{"formula": "Co(0001)/ML phosphorene", "xc": "ML-r²SCAN+rVV10", "rigid work of separation [J m⁻²]": 3.27}